A fitted model's guesses for real and hypothetical materials (not first-principles results).

Crystal; Symmetry; Theory; Estimated band gap [eV]
triclinic Ni₂SbO₃; P1̄; ML-HSE06; 1.73
NaAgCO3; P-1; ML-HSE06; 3.46
orthorhombic AlScNiO₄; Imma; ML-HSE06+D3; 4.64
triclinic Sn₈SbAsSe₁₄; P1; ML-HSE06; 0.52